Predictions of a model fitted to DFT for possibly hypothetical materials (not first-principles results)

ML-DFT-r2SCAN run on orthorhombic Bi2Pd8Mn [No. 71] finished: longitudinal wave speed cL = 4.0 km/s
ML-DFT-r2SCAN run on orthorhombic Sr2BN2F [No. 62] finished: max. phononic bandgap width = 601 1/cm